amorphous nickel-tantalum-boron (72 at.% Ni, 18 at.% Ta and 10 at.% B) by ML-DFT-r2SCAN (remark: a learned potential made the glass) -> formation energy relative to the pure elements -0.1 eV atom⁻¹
amorphous manganese-zirconium-silicon-boron (64 at.% Mn, 6 at.% Zr, 16 at.% Si and 14 at.% B) by ML-DFT-r2SCAN (remark: a learned potential made the glass) -> formation energy relative to the pure elements -0.1 eV atom⁻¹
amorphous Zr21.6B10.4Y9.6O29.2N29.2 by ML-r2SCAN+rVV10 (remark: a learned potential made the glass) -> formation energy relative to the pure elements -2.5 eV atom⁻¹
amorphous ITZO (Zn:Sn:In = 54:25:21) by ML-r2SCAN+rVV10 (remark: a learned potential made the glass) -> formation energy relative to the pure elements -1.7 eV atom⁻¹
amorphous Sr58Mg42 oxide by ML-r2SCAN+rVV10 (remark: a learned potential made the glass) -> formation energy relative to the pure elements -2.9 eV atom⁻¹
amorphous indium-arsenic-antimony-selenium (29 at.% In, 9 at.% As, 29 at.% Sb and 33 at.% Se) by ML-r2SCAN+rVV10 (remark: a learned potential made the glass) -> formation energy relative to the pure elements -0.2 eV atom⁻¹
amorphous hafnium-sulfur (24 at.% Hf and 76 at.% S) by ML-r2SCAN+rVV10 (remark: a learned potential made the glass) -> formation energy relative to the pure elements -1.1 eV atom⁻¹
amorphous aluminum-cobalt-boron (48 at.% Al, 42 at.% Co and 10 at.% B) by ML-DFT-r2SCAN (remark: a learned potential made the glass) -> formation energy relative to the pure elements -0.2 eV atom⁻¹
amorphous Si34.2B5.1O29.7N30.9 by ML-r2SCAN+rVV10 (remark: a learned potential made the glass) -> formation energy relative to the pure elements -1.8 eV atom⁻¹
amorphous Ti/Si-doped Ta2O5 (16 cation % Ti and 6 cation % Si) by ML-r2SCAN+rVV10 (remark: a learned potential made the glass) -> formation energy relative to the pure elements -3.1 eV atom⁻¹
amorphous nickel-zirconium-titanium (70 at.% Ni, 22 at.% Zr and 8 at.% Ti) by ML-DFT-r2SCAN (remark: a learned potential made the glass) -> formation energy relative to the pure elements -0.3 eV atom⁻¹
amorphous zirconium-arsenic-tellurium (55 at.% Zr, 17 at.% As and 28 at.% Te) by ML-r2SCAN+rVV10 (remark: a learned potential made the glass) -> formation energy relative to the pure elements -0.8 eV atom⁻¹